{"formula": "amorphous As93Sc7 oxide", "xc": "an ML model of a learned potential", "density ρ [g/cm³]": 3.52}
{"formula": "29.1Al2O3-20.1La2O3-25.4SiO2-25.4MgO glass (mol%)", "xc": "an ML model of a learned potential", "density ρ [g/cm³]": 3.97}
{"formula": "Ge26Se15Te37S22 glass", "xc": "an ML model of a learned potential", "density ρ [g/cm³]": 4.31}
{"formula": "Sb35Se65 glass", "xc": "an ML model of a learned potential", "density ρ [g/cm³]": 5.19}
{"formula": "47.9SiO2-45.7SrO-6.4Al2O3 glass (mol%)", "xc": "an ML model of a learned potential", "density ρ [g/cm³]": 3.43}
{"formula": "amorphous Si63La25Al12 oxide", "xc": "an ML model of a learned potential", "density ρ [g/cm³]": 3.38}
{"formula": "Si14Ga3Te83 glass", "xc": "an ML model of a learned potential", "density ρ [g/cm³]": 5.12}
{"formula": "Al12S6Se82 glass", "xc": "an ML model of a learned potential", "density ρ [g/cm³]": 3.83}
{"formula": "amorphous Si64Al36 oxynitride with 12% N", "xc": "an ML model of a learned potential", "density ρ [g/cm³]": 2.51}
{"formula": "amorphous As25Si13S62", "xc": "an ML model of a learned potential", "density ρ [g/cm³]": 2.39}
{"formula": "Si0.61Ta0.22Ti0.17O1.167N0.629 glass", "xc": "an ML model of a learned potential", "density ρ [g/cm³]": 4.07}
{"formula": "Sb32Si18Ga7S43 glass", "xc": "an ML model of a learned potential", "density ρ [g/cm³]": 3.54}
{"formula": "La0.45Si0.31Ta0.24O1.756N0.092 glass", "xc": "an ML model of a learned potential", "density ρ [g/cm³]": 5.72}
{"formula": "amorphous Se21As20Te24S35", "xc": "an ML model of a learned potential", "density ρ [g/cm³]": 4.04}
{"formula": "As60Te40 glass", "xc": "an ML model of a learned potential", "density ρ [g/cm³]": 5.21}
{"formula": "Ge26Se74 glass", "xc": "an ML model of a learned potential", "density ρ [g/cm³]": 3.88}
{"formula": "amorphous Al57Ta26Y11Ti6 oxide", "xc": "an ML model of a learned potential", "density ρ [g/cm³]": 4.85}
{"formula": "La0.59Sc0.41O0.766N0.49 glass", "xc": "an ML model of a learned potential", "density ρ [g/cm³]": 5.18}
{"formula": "amorphous Ge28Si26Se18Te28", "xc": "an ML model of a learned potential", "density ρ [g/cm³]": 4.34}
{"formula": "Ge36S55Te9 glass", "xc": "an ML model of a learned potential", "density ρ [g/cm³]": 3.16}
{"formula": "Ge22Sb32S44Se2 glass", "xc": "an ML model of a learned potential", "density ρ [g/cm³]": 4.19}
{"formula": "52.7Al2O3-30.5SrO-16.8SiO2 glass (mol%)", "xc": "an ML model of a learned potential", "density ρ [g/cm³]": 3.16}
{"formula": "As22Se11Te67 glass", "xc": "an ML model of a learned potential", "density ρ [g/cm³]": 5.46}
{"formula": "Al0.52Si0.48O0.982N0.506 glass", "xc": "an ML model of a learned potential", "density ρ [g/cm³]": 2.81}